# Neural-network predictions for possibly hypothetical materials (not simulated directly)

tetragonal Sc<sub>2</sub>Mn<sub>2</sub>TlBr<sub>6</sub>Cl<sub>5</sub> (P4/m) / ML-r2SCAN+U+rVV10 shifted to the HSE06 gap / refractive index at 589 nm: 1.99
CaWF5 (C2/c) / ML-r2SCAN+U shifted to the HSE06 gap / refractive index at 589 nm: 1.52
orthorhombic CdPuO<sub>4</sub> (Pnc2) / ML-r2SCAN shifted to the HSE06 gap / refractive index at 589 nm: 2.54
Rb4Pa3UO12 (Im-3m) / ML-r2SCAN shifted to the HSE06 gap / refractive index at 589 nm: 1.97
C8H16Br4O4Sn (Cmcm) / ML-r2SCAN+rVV10 shifted to the HSE06 gap / refractive index at 589 nm: 1.81
cubic YbCu<sub>3</sub>Fe<sub>4</sub>O<sub>12</sub> (Im-3) / ML-r2SCAN+U shifted to the HSE06 gap / refractive index at 589 nm: 3.60
triclinic Ag<sub>3</sub>BiSb<sub>2</sub>S<sub>6</sub> (P-1) / ML-r2SCAN shifted to the HSE06 gap / refractive index at 589 nm: 3.72
monoclinic TlSnBr<sub>2</sub>F (P2<sub>1</sub>/m) / ML-r2SCAN+rVV10 shifted to the HSE06 gap / refractive index at 589 nm: 2.32
(H5O2)2(SeO4) (P-421c) / ML-r2SCAN+rVV10 shifted to the HSE06 gap / refractive index at 589 nm: 1.54
trigonal SrZnY<sub>4</sub>O<sub>8</sub> (P-31m) / ML-r2SCAN shifted to the HSE06 gap / refractive index at 589 nm: 1.94
monoclinic ordered Cs<sub>0.5</sub>Rb<sub>0.5</sub>TlCl<sub>2</sub> (P2/m) / ML-r2SCAN+rVV10 shifted to the HSE06 gap / refractive index at 589 nm: 1.83
InGa2Ge2S7 (P3221) / ML-r2SCAN+rVV10 shifted to the HSE06 gap / refractive index at 589 nm: 2.70
CaGd2O2F4 (C2/m) / ML-r2SCAN shifted to the HSE06 gap / refractive index at 589 nm: 1.70
Cs4CdSi6Sn2As14 (P21212) / ML-r2SCAN shifted to the HSE06 gap / refractive index at 589 nm: 3.41
monoclinic Na<sub>4</sub>WSe<sub>4</sub>S (P2<sub>1</sub>/c) / ML-r2SCAN+rVV10 shifted to the HSE06 gap / refractive index at 589 nm: 2.80
monoclinic SrMg<sub>2</sub>WO<sub>6</sub> (P2<sub>1</sub>/c) / ML-r2SCAN shifted to the HSE06 gap / refractive index at 589 nm: 2.04